# Approximate values from a learned model for possibly hypothetical materials (not first-principles results)

## HfGeTe4 (No. 88)
ML-r²SCAN shifted to the HSE06 gap results
efficiency of an ideal solar cell 0.5 μm thick by direct absorption: 17.7 %

## C13H9ClO2 (No. 1)
ML-r²SCAN+rVV10 shifted to the HSE06 gap results
efficiency of an ideal solar cell 0.5 μm thick by direct absorption: 0.7 %

## Si18H17BrO (No. 2)
ML-r²SCAN+rVV10 shifted to the HSE06 gap results
efficiency of an ideal solar cell 0.5 μm thick by direct absorption: 9.8 %

## KCaYCl6 (P-31c)
ML-r²SCAN+rVV10 shifted to the HSE06 gap results
efficiency of an ideal solar cell 0.5 μm thick by direct absorption: 0.0 %

## Sr2PuSiSnO8 (R3)
ML-r²SCAN shifted to the HSE06 gap results
efficiency of an ideal solar cell 0.5 μm thick by direct absorption: 1.2 %

## Rb2LiAmCl6 (No. 225)
ML-r²SCAN+rVV10 shifted to the HSE06 gap results
efficiency of an ideal solar cell 0.5 μm thick by direct absorption: 1.9 %

## MgBr2·2H2O (No. 12)
ML-r²SCAN+rVV10 shifted to the HSE06 gap results
efficiency of an ideal solar cell 0.5 μm thick by direct absorption: 0.0 %

## Ca3In2Se6 (C2/c)
ML-r²SCAN+rVV10 shifted to the HSE06 gap results
efficiency of an ideal solar cell 0.5 μm thick by direct absorption: 12.4 %

## Cs2BaTiSe5 (R-3m)
ML-r²SCAN shifted to the HSE06 gap results
efficiency of an ideal solar cell 0.5 μm thick by direct absorption: 25.8 %

## Ba7Y6OF30 (R-3)
ML-r²SCAN shifted to the HSE06 gap results
efficiency of an ideal solar cell 0.5 μm thick by direct absorption: 0.0 %

## Se10H11NO2S (No. 2)
ML-r²SCAN+rVV10 shifted to the HSE06 gap results
efficiency of an ideal solar cell 0.5 μm thick by direct absorption: 13.1 %

## Rh2Se2BrCl (Cm)
ML-r²SCAN+rVV10 shifted to the HSE06 gap results
efficiency of an ideal solar cell 0.5 μm thick by direct absorption: 20.6 %